{"compound": "triclinic La₂Zr₂TeSeO₅", "space_group": "P1̄", "method": "ML-r2SCAN+rVV10", "electron DOS mass m_de [m_0]": 1.58}
{"compound": "monoclinic Ni₂As₂O₇", "space_group": "C2/m", "method": "ML-DFT-r2SCAN", "electron DOS mass m_de [m_0]": 0.41}
{"compound": "triclinic CaHgTe₂", "space_group": "P1̄", "method": "ML-r2SCAN+rVV10", "electron DOS mass m_de [m_0]": 0.53}
{"compound": "monoclinic RbLiY₂F₈", "space_group": "P2/c", "method": "ML-DFT-r2SCAN", "electron DOS mass m_de [m_0]": 0.71}
{"compound": "tetragonal Sr₂GaAsO₆", "space_group": "I4/m", "method": "ML-DFT-r2SCAN", "electron DOS mass m_de [m_0]": 0.27}
{"compound": "tetragonal Gd₂Mg₂SbAsO₂", "space_group": "P4mm", "method": "ML-DFT-r2SCAN", "electron DOS mass m_de [m_0]": 0.97}
{"compound": "BaB5O7F3", "space_group": "P4/mmm", "method": "ML-DFT-r2SCAN", "electron DOS mass m_de [m_0]": 0.60}
{"compound": "tetragonal CsPd₂InO₆", "space_group": "I4₁/acd", "method": "ML-DFT-r2SCAN", "electron DOS mass m_de [m_0]": 5.0}
{"compound": "monoclinic MgFePO₄", "space_group": "C2/m", "method": "ML-r2SCAN+U", "electron DOS mass m_de [m_0]": 5.7}
{"compound": "C13H16N2S4", "space_group": "P-1", "method": "ML-r2SCAN+rVV10", "electron DOS mass m_de [m_0]": 5.3}
{"compound": "Sr23PbNb4O32", "space_group": "Cm", "method": "ML-DFT-r2SCAN", "electron DOS mass m_de [m_0]": 3.5}
{"compound": "triclinic C₂₆H₂₀Cr₂N₄O₁₂P₂", "space_group": "P1̄", "method": "ML-r2SCAN+rVV10", "electron DOS mass m_de [m_0]": 8.3}
{"compound": "orthorhombic Mg₆Zr₉Te₃Se₈S₂₄", "space_group": "Aea2", "method": "ML-r2SCAN+rVV10", "electron DOS mass m_de [m_0]": 1.09}
{"compound": "Li4Pd(PO4)2", "space_group": "C2/m", "method": "ML-DFT-r2SCAN", "electron DOS mass m_de [m_0]": 10.7}
{"compound": "monoclinic Ba₃S₂Br₂", "space_group": "C2/m", "method": "ML-r2SCAN+rVV10", "electron DOS mass m_de [m_0]": 1.04}
{"compound": "Tl4MoF7", "space_group": "C2/m", "method": "ML-r2SCAN+U", "electron DOS mass m_de [m_0]": 0.76}
{"compound": "AlSbBr8", "space_group": "Pbcm", "method": "ML-r2SCAN+U+rVV10", "electron DOS mass m_de [m_0]": 1.56}
{"compound": "triclinic Te₁₂H₂₁ClN₂O", "space_group": "P1̄", "method": "ML-r2SCAN+rVV10", "electron DOS mass m_de [m_0]": 2.00}
{"compound": "tetragonal Li₂CdGeTe₄", "space_group": "I4̄2m", "method": "ML-DFT-r2SCAN", "electron DOS mass m_de [m_0]": 0.46}
{"compound": "tetragonal Cs₂NbI₄F₂", "space_group": "I4/mmm", "method": "ML-r2SCAN+rVV10", "electron DOS mass m_de [m_0]": 11.0}
{"compound": "monoclinic BaSi₂TeO₈", "space_group": "C2/m", "method": "ML-DFT-r2SCAN", "electron DOS mass m_de [m_0]": 1.03}
{"compound": "rhombohedral Cr₅In₃Ga₂F₂₅", "space_group": "R3", "method": "ML-r2SCAN+U", "electron DOS mass m_de [m_0]": 5.4}
{"compound": "TaVSn2S4O4", "space_group": "P-3m1", "method": "ML-DFT-r2SCAN", "electron DOS mass m_de [m_0]": 3.2}
{"compound": "trigonal ordered MgSe₀.₅S₀.₅", "space_group": "P3m1", "method": "ML-HSE06 + spin-orbit coupling", "electron DOS mass m_de [m_0]": 0.265}